A fitted model's guesses for real and hypothetical materials (not simulated directly):

[ML-r2SCAN+U] monoclinic Zn2Mg3O8 (C2/m), calculated at 300 K: frequency at which the normalised accumulated lattice thermal conductivity reaches 90% = 197 cm-1
[ML-r2SCAN+rVV10] monoclinic C13H9CdNO4 (C2/c), calculated at 300 K: frequency at which the normalised accumulated lattice thermal conductivity reaches 90% = 137 cm-1
[ML-DFT-r2SCAN] hexagonal CaGeSi3O9 (P-6c2), calculated at 300 K: frequency at which the normalised accumulated lattice thermal conductivity reaches 90% = 284 cm-1
[ML-DFT-r2SCAN] CuTaO3F (P-1), at 300 K: frequency at which the normalised accumulated lattice thermal conductivity reaches 90% = 207 cm-1
[ML-DFT-r2SCAN] Li3BeMnN3 (R-3), at 300 K: frequency at which the normalised accumulated lattice thermal conductivity reaches 90% = 219 cm-1
[ML-DFT-r2SCAN] Sr2NbAs3 (C2/c), at 300 K: frequency at which the normalised accumulated lattice thermal conductivity reaches 90% = 116 cm-1
[ML-DFT-r2SCAN] monoclinic Er3CuSnS7 (Pm), calculated at 300 K: frequency at which the normalised accumulated lattice thermal conductivity reaches 90% = 95 cm-1
[ML-r2SCAN+U] triclinic V5Co5Cu2O16 (P-1), calculated at 300 K: frequency at which the normalised accumulated lattice thermal conductivity reaches 90% = 179 cm-1
[ML-r2SCAN+rVV10] Ca6AsP3 (R3), at 300 K: frequency at which the normalised accumulated lattice thermal conductivity reaches 90% = 130 cm-1
[ML-DFT-r2SCAN] KTmAl6As4O24 (P21/c), at 300 K: frequency at which the normalised accumulated lattice thermal conductivity reaches 90% = 301 cm-1
[ML-r2SCAN+rVV10] orthorhombic AcI3 (Cmcm), calculated at 300 K: frequency at which the normalised accumulated lattice thermal conductivity reaches 90% = 75 cm-1
[ML-r2SCAN+rVV10] monoclinic Y2GeTe4 (C2/m), calculated at 300 K: frequency at which the normalised accumulated lattice thermal conductivity reaches 90% = 109 cm-1
[ML-DFT-r2SCAN] MnScAlSe4 (Pnma), at 300 K: frequency at which the normalised accumulated lattice thermal conductivity reaches 90% = 105 cm-1
[ML-r2SCAN+rVV10] orthorhombic Bi4Se3O3 (Pmc21), calculated at 300 K: frequency at which the normalised accumulated lattice thermal conductivity reaches 90% = 167 cm-1
[ML-r2SCAN+rVV10] rhombohedral AgAcSe2 (R-3m), calculated at 300 K: frequency at which the normalised accumulated lattice thermal conductivity reaches 90% = 113 cm-1
[ML-r2SCAN+rVV10] BaCa2As2 (P-3m1), at 300 K: frequency at which the normalised accumulated lattice thermal conductivity reaches 90% = 116 cm-1